Values estimated by a neural network for possibly hypothetical materials (not calculations).

1. interface between IrTa and HfSiO4: ML-DFT-r2SCAN (remark: a learned potential made the glass) unrelaxed W_sep 2.1 J/m2
2. interface between crystalline Zn and Al2O3: ML-DFT-r2SCAN (remark: a learned potential made the glass) unrelaxed W_sep 0.6 J/m2